Machine-learning estimates, not calculations

Formula, Symmetry, System, Functional, Result
Si, -, complex of the vanadium interstitial and substitutional palladium, ML-predicted HSE06, binding energy E_b for (Pd_Si-vanadium_i)^{-} formed from Pd_Si^{-} + vanadium_i^{0} (positive if bound) 1.51 eV
h-BN, -, complex of substitutional germanium on the boron site and substitutional beryllium on the boron site, estimated HSE06, "binding energy E_b for n-type limit, E_F = E_c (positive if bound) -0.38 eV"
3C-SiC, F-43m, Be on Si's site next to S on C's site, ML-estimated HSE06, binding energy E_b for (Be_Si-S_C)^{+} formed from Be_Si^{-} + S_C^{2+} (positive if bound) 2.07 eV
β-Ga2O3, -, complex of substitutional molybdenum on the gallium site and substitutional aluminum on the gallium site, ML-HSE06, binding energy E_b for (Al_Ga-Mo_Ga)^{3+} formed from Al_Ga^{0} + Mo_Ga^{3+} (positive if bound) -0.08 eV